Values estimated by a neural network for real and hypothetical materials (not calculations)

When interstitial O diffusion in K2Zr4O3N3 in P-3m1, #164 (path: the easiest) is calculated with ML-r2SCAN on a learned potential's paths, the migration barrier is 1.05 eV.
When Al migration by the vacancy mechanism in Y4Al4O11 in Pm (charge: 2, path: the easiest) is calculated with ML-r2SCAN on a learned potential's paths, the migration barrier is 2.01 eV.
We ran ML-r2SCAN on a learned potential's paths on Pt migration by the interstitial mechanism in In2PtSeS3 in P-1 (charge: 2, path: the easiest) and found that its migration barrier is 0.99 eV.
When Ba diffusion via vacancies in BaSb3Se4 in P6_3/mmc, #194 (path: the easiest) is calculated with ML-r2SCAN+rVV10 on a learned potential's paths, the migration barrier is 1.27 eV.
When La diffusion via vacancies in LaAu3Ge in P4/nmm, #129 (path: the easiest) is calculated with ML-r2SCAN on a learned potential's paths, the migration barrier is 2.18 eV.
When As diffusion via vacancies in Al5O6(AsO4) in P2/m, #10 (ion charge: 2, path: the easiest) is calculated with ML-HSE06 on a learned potential's paths, the migration barrier is 2.35 eV.
We ran ML-r2SCAN on a learned potential's paths on Co diffusion via vacancies in CaCo4B in P6/mmm, #191 (path: the easiest) and found that its migration barrier is 1.25 eV.
When Ba diffusion via vacancies in BaHo2PtO5 in Pnma, #62 (ion charge: 3, path: the easiest) is calculated with ML-HSE06 on a learned potential's paths, the migration barrier is 2.06 eV.
When interstitial Mg diffusion in MgZn3Se4 in P-43m, #215 (ion charge: 2, path: the easiest) is calculated with ML-HSE06 on a learned potential's paths, the migration barrier is 0.79 eV.
When Cl diffusion via vacancies in Cs2NaWCl6 in Fm-3m, #225 (ion charge: -1, path: the easiest) is calculated with ML-HSE06 on a learned potential's paths, the migration barrier is 0.71 eV.
When O migration by the vacancy mechanism in ZnMo8O10 in I41md (path: the easiest) is calculated with ML-r2SCAN on a learned potential's paths, the migration barrier is 1.66 eV.
When Cs migration by the interstitial mechanism in CsTbS2 in P63/mmc (charge: 1, path: the easiest) is calculated with ML-HSE06 on a learned potential's paths, the migration barrier is 0.18 eV.
We ran ML-r2SCAN+rVV10 on a learned potential's paths on As migration by the interstitial mechanism in AlAs in F-43m (path: the easiest) and found that its migration barrier is 0.71 eV.
We ran ML-r2SCAN on a learned potential's paths on O diffusion via vacancies in MgTi4Pt7O17 in P-6m2, #187 (path: the easiest) and found that its migration barrier is 1.67 eV.
We ran ML-r2SCAN on a learned potential's paths on Ca migration by the vacancy mechanism in Ca6HfO8 in Fm-3m (charge: 2, path: the easiest) and found that its migration barrier is 1.14 eV.
When interstitial Se diffusion in Mg4TeSe3 in P2_1/m, #11 (path: the easiest) is calculated with ML-HSE06 on a learned potential's paths, the migration barrier is 0.45 eV.
We ran ML-r2SCAN+U on a learned potential's paths on Ni diffusion via vacancies in Mg24Ni7MnO32 in Pm-3m, #221 (ion charge: 2, path: the easiest) and found that its migration barrier is 2.77 eV.
We ran ML-r2SCAN on a learned potential's paths on N migration by the vacancy mechanism in Al5C3N in P63mc (charge: -3, path: the easiest) and found that its migration barrier is 2.93 eV.
We ran ML-r2SCAN on a learned potential's paths on interstitial Pd diffusion in palladium monotelluride in P6_3/mmc, #194 (path: the easiest) and found that its migration barrier is 0.36 eV.
When H migration by the vacancy mechanism in C13H16O4S2 in P21 (charge: 3, path: the easiest) is calculated with ML-r2SCAN on a learned potential's paths, the migration barrier is 0.68 eV.
We ran ML-r2SCAN on a learned potential's paths on Cs diffusion via vacancies in Cs2V(FO)Br5·2H2O in P2_1/c, #14 (ion charge: 1, path: the easiest) and found that its migration barrier is 0.45 eV.
When C diffusion via vacancies in Cr3GaC2 in P6_3/mmc, #194 (path: the easiest) is calculated with ML-r2SCAN on a learned potential's paths, the migration barrier is 1.82 eV.
We ran ML-HSE06 on a learned potential's paths on Eu diffusion via vacancies in europium carbodiimide in Pnma, #62 (ion charge: 3, path: the easiest) and found that its migration barrier is 1.47 eV.
When interstitial Ba diffusion in Ba2ZrHfO6 in Fm-3m, #225 (ion charge: 2, path: the easiest) is calculated with ML-r2SCAN on a learned potential's paths, the migration barrier is 0.62 eV.
We ran ML-r2SCAN+rVV10 on a learned potential's paths on Te diffusion via vacancies in ScSb3Te6 in R-3m, #166 (ion charge: -2, path: the easiest) and found that its migration barrier is 1.33 eV.
We ran ML-r2SCAN on a learned potential's paths on Hf diffusion via vacancies in HfNb3V8 in P3m1, #156 (path: the easiest) and found that its migration barrier is 1.63 eV.
When O diffusion via vacancies in Sr2Ti7O16 in R-3, #148 (ion charge: -2, path: the easiest) is calculated with ML-HSE06 on a learned potential's paths, the migration barrier is 0.86 eV.
We ran ML-r2SCAN on a learned potential's paths on interstitial La diffusion in La2IrAu in P2_1/m, #11 (path: the easiest) and found that its migration barrier is 0.56 eV.
When interstitial Nb diffusion in MgNbIrZn in F-43m, #216 (path: the easiest) is calculated with ML-HSE06 on a learned potential's paths, the migration barrier is 0.85 eV.
When S diffusion via vacancies in Y6Se2S in P2_1/c, #14 (ion charge: -2, path: the easiest) is calculated with ML-r2SCAN+rVV10 on a learned potential's paths, the migration barrier is 2.46 eV.
We ran ML-HSE06 on a learned potential's paths on Se diffusion via vacancies in MgSnSe2 in R-3m, #166 (ion charge: -2, path: the easiest) and found that its migration barrier is 0.98 eV.
When Mg diffusion via vacancies in magnesium ditelluride in P2_1/c, #14 (path: the easiest) is calculated with ML-r2SCAN on a learned potential's paths, the migration barrier is 0.81 eV.